crystal	symmetry	functional	result
Sr3Ca3Pd4Au8O4	P4/n	ML-r²SCAN	Re ε$_r$ at 633 nm wavelength 1
orthorhombic Ta$_4$Ti$_7$In$_2$Ga$_3$Fe$_6$	Pmmm, orthorhombic	ML-r²SCAN	energy gain of the FM state over the most stable alternative spin configuration -21 meV per magnetic atom
rhombohedral AgRh$_2$In	R$\bar{3}$m, rhombohedral	ML-r²SCAN	density of electronic states at ε$_F$ 0.67 per eV per atom
tetragonal RbAg$_2$AsS$_4$	I$\bar{4}$2m, tetragonal	ML-r²SCAN	cohesive energy 3.1 eV atom⁻¹